| compound | space group | case | method | remark | result |
|---|---|---|---|---|---|
| interface of Zn₀.₃₇₅Cd₀.₆₂₅S₀.₀₆₂₅Se₀.₉₃₇₅ with Al₀.₆₈₇₅Ga₀.₃₁₂₅As₀.₅Sb₀.₅ (substrate: InP(001)) | - | - | ML-HSE06 + spin-orbit coupling | this method failed a lab check | ΔE_c (Al₀.₆₈₇₅Ga₀.₃₁₂₅As₀.₅Sb₀.₅ relative to Zn₀.₃₇₅Cd₀.₆₂₅S₀.₀₆₂₅Se₀.₉₃₇₅) 0.99 eV |
| Co2Si on Si(111), with segregated Ga | - | - | ML-r2SCAN with HSE06 band edges | this method failed a lab check | electron injection barrier 0.57 eV |
| Ag(111)/PrAlO₃(10-11) interface | - | - | ML-r2SCAN+rVV10 | this method failed a lab check | work of separation (WoS) 0.68 J/m2 |
| (1 0 0)-oriented Ca₂YTcO₆ surface | Fm-3m | - | ML-RPBE | - | E_ads of OH (RPBE) -0.66 eV |
| film of crystalline MoNbC₂ on HfSiO₄ | - | - | ML-DFT-r2SCAN | a learned potential made the glass | W_sep (unrelaxed) 0.85 J/m2 |
| NaInS₂ | I-42d | vacancy-mediated Na self-diffusion, ion charge: 1, path: the easiest | ML-HSE06 on a learned potential's paths | - | migration energy 0.41 eV |
| (0 1 0)-oriented AgCuAl₂S₄ surface | Pc | - | ML-DFT-r2SCAN | - | γ_surf 0.52 J/m2 |
| SmTh2N3 | P-3m1 | (10-13) surface | ML-DFT-r2SCAN | - | γ_surf 1.42 J/m2 |
| LaAl₂Zn₂GaO₈ | Pmm2 | - | ML-r2SCAN+rVV10 | - | electron effective mass m* 0.39 m_0 |
| Hf₃In | Pm-3m | - | ML-DFT-r2SCAN | - | Drude plasma frequency 3.61 eV |
| Ba₅As₃H | P6₃/mcm | - | ML-DFT-HSE06 | - | predicted bandgap 1.18 eV |
| BaPd2S4 | P21/m | Sn on S's site, in the growth that favours it most | ML-r2SCAN with HSE06 band edges | further charges may be stable | formation energy (E_F = E_g/2) 1.79 eV |
| amorphous Zr75Ti18Zn7 oxide | - | - | ML-DFT-r2SCAN | a learned potential made the glass | total dielectric constant (electronic + ionic) 24.4 |
| Y2MnPt3Ge4 | P-4m2 | - | ML-DFT-PBEsol | - | electron-phonon resistivity at 300 K 51 micro-ohm cm |
| Nb(100)/PbBi₂S₄(001) interface | - | - | ML-r2SCAN+rVV10 | this method failed a lab check | work of separation (WoS) 3.23 J/m2 |
| CuAl₂(211)/LaCuOS(101) interface | - | - | ML-r2SCAN+rVV10 with HSE06 band edges | this method failed a lab check | electron injection barrier 1.33 eV |
| Ba2Te3O8 | C2/c | (110) surface | ML-RPBE | - | ΔE_H (RPBE) 0.67 eV |
| amorphous Se70Ti30 oxide | - | - | ML-DFT-r2SCAN | a learned potential made the glass | total dielectric constant (electronic + ionic) 14.0 |
| ScV2N3 | P63/mcm | - | ML-DFT-r2SCAN | - | Drude plasma frequency 1.08 eV |
| MgCu2-type BaRh₂ | - | - | ML-DFT-r2SCAN | - | electron-phonon resistivity at 300 K 92 micro-ohm cm |
| CaLaAgHgO₄ | P1 | - | ML-DFT-r2SCAN | - | predicted bandgap 2.23 eV |
| Ba4Se3S | I4/mmm | at 300 K | ML-DFT-r2SCAN | - | lattice thermal conductivity κ_l in the absence of isotopic disorder 5.9 W m-1 K-1 |
| Y₆CrO₁₂ | R-3 | - | ML-DFT-r2SCAN | - | optical dielectric constant 5.85 |
| AcMn₂Ge₂H | R-3m | - | ML-DFT-r2SCAN | - | E_form -0.52 eV/atom |